Predictions of a model fitted to DFT

Crystal & Symmetry & Case & Functional & Ionization potential [eV] \\
\hline
Bi2ZnTe2S2 & R-3m & (11-26) surface & ML-r²SCAN+rVV10 & 5.2 \\
Ba24CoMo7O48 & P-1, no. 2 & (100) face & ML-DFT (r2SCAN) & 4.0 \\
Sr3Cd3Si4O14 & P1, no. 1 & (201) face & ML-DFT (r2SCAN) & 5.9 \\
LiBe2AlSe4 & I-42m, no. 121 & (102) face & ML-DFT (r2SCAN) & 6.1 \\
Nb6I13F & Aea2 & (010) surface & ML-r²SCAN+rVV10 & 5.3 \\
Zr2ON2 & C2/m, no. 12 & (021) face & ML-DFT (r2SCAN) & 5.7 \\
Rb2GeO3 & Cmcm, no. 63 & (150) face & ML-DFT (r2SCAN) & 4.0 \\
C22H16N2O14 & P-1, no. 2 & (01-1) face & ML-r²SCAN+rVV10 & 6.3 \\
SrGaInSe4 & P4/nbm & (100) surface & ML-r²SCAN+rVV10 & 6.3 \\
Sr3TeO6 & P2_1/c, no. 14 & (210) face & ML-DFT (r2SCAN) & 5.0 \\
Ba2TeS & R-3m, no. 166 & (10-14) face & ML-r²SCAN+rVV10 & 4.3 \\
HgIn2SiAs4 & Pmn2_1, no. 31 & (110) face & ML-DFT (r2SCAN) & 5.1 \\
CdPd2O5 & P-1 & (110) surface & ML-r²SCAN+rVV10 & 6.2 \\
BaGeB2Se6 & P1, no. 1 & (010) face & ML-r²SCAN+rVV10 & 5.4 \\
La5Co3Ti3O18 & P-1 & (11-2) surface & ML-DFT (r2SCAN) & 5.5 \\
GaPRhF11 & P2_1/c, no. 14 & (101) face & ML-DFT (r2SCAN) & 8.6 \\
GaP & F-43m & (110) surface & ML-r²SCAN+rVV10 & 5.5 \\
K3InAs2 & Ibam, no. 72 & (010) face & ML-DFT (r2SCAN) & 2.4 \\
ZnScMoS4 & Imma, no. 74 & (011) face & ML-DFT (r2SCAN) & 4.4 \\
Tl3Ba2PaS6 & C2/m, no. 12 & (100) face & ML-r²SCAN+rVV10 & 4.7 \\
Ba2ZnGeTe2S2 & Pmn2_1, no. 31 & (210) face & ML-DFT (r2SCAN) & 4.5 \\
SbP3Te6 & P2_1/m, no. 11 & (201) face & ML-r²SCAN+rVV10 & 4.8 \\
C4N5S3 & P-1, no. 2 & (01-1) face & ML-r²SCAN+rVV10 & 6.1 \\
Ba5CoO6 & P4/mmm, no. 123 & (101) face & ML-DFT (r2SCAN) & 2.7 \\
SiO(SeO3) & P2_1/c, no. 14 & (100) face & ML-DFT (r2SCAN) & 7.8 \\
Cs3LaAs2 & Ibam, no. 72 & (010) face & ML-DFT (r2SCAN) & 1.8 \\
ScAl4N5 & I-4m2, no. 119 & (100) face & ML-DFT (r2SCAN) & 5.0 \\
Cu6Fe2SnS8 & P-1, no. 2 & (100) face & ML-r²SCAN+D4 & 5.4 \\
Ba2Nb2TeO10 & Pbca & (010) surface & ML-r²SCAN+rVV10 & 5.4 \\
PbY2ZrO7 & Imma, no. 74 & (010) face & ML-DFT (r2SCAN) & 6.0 \\
SrGe2S5 & Fd-3m, no. 227 & (100) face & ML-r²SCAN+rVV10 & 6.1 \\
K3Sr2PaTe6 & C2/m, no. 12 & (20-1) face & ML-r²SCAN+rVV10 & 4.1 \\